Estimated by a model fitted to DFT

Compound	Theory	Remark	Work per unit area to separate the interface into two free surfaces [J m⁻²]
Pnma SrIn2O4(001) covered by I4/mmm Ca4Sb2O(001)	ML-estimated r2SCAN+rVV10	-	1
Fm-3m MgO(100) covered by Fd-3m ScNi2(100)	ML-estimated r2SCAN+rVV10	this method failed a lab check: work of separation	1.1
P-3m1 Pr2O3(01-11) covered by Pnma IrGe(001)	ML-estimated r2SCAN+rVV10	this method failed a lab check: work of separation	1.5
Pnma Sb2Se3(101) covered by P4/nmm SrHCl(001)	ML-estimated r2SCAN+rVV10	-	0.2
Fm-3m Co2FeAl(100) covered by R-3 Pd20Te7(01-12)	ML-estimated r2SCAN+rVV10	-	3.2
Pm-3m NbIr3(111) covered by Fm-3m Rh(111)	ML-estimated r2SCAN+rVV10	-	5.7
Fm-3m Ca(111) covered by Fm-3m NbC(100)	ML-estimated r2SCAN+rVV10	-	1.7
P63/mmc TlInS2(10-10) covered by Im-3m Ta(110)	ML-estimated r2SCAN+rVV10	this method failed a lab check: work of separation	2.1
R-3m Ca2PI(10-14) covered by Cmcm ZrSi2(021)	ML-estimated r2SCAN+rVV10	this method failed a lab check: work of separation	0.8
Pnma YF3(010) covered by P42/mnm GeO2(100)	ML-estimated r2SCAN+rVV10	-	0.4
P6/mmm TaB2(0001) covered by P-3m1 TiSe2(0001)	ML-estimated r2SCAN+rVV10	-	2.1
P-6m2 ZrTe(10-10) covered by I41/amd Sn(100)	ML-estimated r2SCAN+rVV10	-	0.5
R-3m Bi(01-12) covered by Fd-3m HfW2(111)	ML-estimated r2SCAN+rVV10	-	3.1
Fd-3m SrPd2(111) on P212121 BaSiO3(001)	ML-estimated r2SCAN+rVV10	this method failed a lab check: work of separation	0.9
Pm-3m KMgF3(110) covered by Pm-3m TmIn3(110)	ML-estimated r2SCAN+rVV10	this method failed a lab check: work of separation	0.9
Fm-3m Al(111) covered by P4/mbm Mo3B2(110)	ML-estimated r2SCAN+rVV10	-	4